Predictions of a model fitted to DFT for known or invented materials

ML-RPBE run on (012) monoclinic Ni4Ge3Si surface (No. 11) finished: adsorption energy of H by RPBE = -0.41 eV
ML-RPBE run on (131) monoclinic NbSn2Bi surface (No. 12) finished: adsorption energy of H by RPBE = -0.11 eV
ML-DFT (r2SCAN) run on (110) cubic ScSb6Cu surface (No. 225) finished: adsorption energy of CO by r2SCAN = -0.73 eV
ML-RPBE run on (10-11) hexagonal PrMg2Cu9 surface (No. 194) finished: adsorption energy of H by RPBE = -0.37 eV
ML-RPBE run on (1-10) triclinic Pd2Ta5Mo2N6 surface (No. 1) finished: adsorption energy of OOH by RPBE = 2.21 eV
an ML model of the study of adsorption in HSE06+D4 (starting from r2SCAN's structures) run on (100) tetragonal RbGaSiS4 surface (No. 82) finished: adsorption energy of CO by HSE06+D4 = -0.31 eV
an ML model of the study of adsorption in HSE06+D4 (starting from r2SCAN's structures) run on (001) monoclinic Rh5Bi8 surface (No. 10) finished: adsorption energy of O by HSE06+D4 = 1.50 eV
ML-RPBE run on (11-20) rhombohedral Cu4Sb3 surface (No. 148) finished: adsorption energy of H by RPBE = 0.18 eV